Machine-learning estimates, not calculations

compound	method	remark	work of separation [J/m²]
Ia-3 La2O3 (110) grown on P-4m2 AlInP2 (100) [zincblende (110)]	estimated r2SCAN+rVV10	-	1.99
P63/mmc Ti (0001) grown on P-3m1 MgBr2 (0001)	estimated r2SCAN+rVV10	this method failed a lab check: work of separation	0.28
Pm-3n Mo3Ge(100) on Fm-3m HfC(100)	estimated r2SCAN+rVV10	-	2.78
I4/mmm ZrAl3 (001) grown on Cmcm CrB (111)	estimated r2SCAN+rVV10	-	3.6
P-62m Pd2Ge(11-21) on Pm-3m ZrRh3(111)	estimated r2SCAN+rVV10	-	3.73
I-42m Cu2CdSnTe4 (001) grown on I4/mmm Ba2PbO4 (001)	estimated r2SCAN+rVV10	-	0.71
Pm-3m BaMoO3(111) on Fm-3m Al(100)	estimated r2SCAN+rVV10	-	2.65
P63/mmc Ta4AlC3 (0001) grown on R-3c TeO3 (01-12)	estimated r2SCAN+rVV10	this method failed a lab check: work of separation	8.23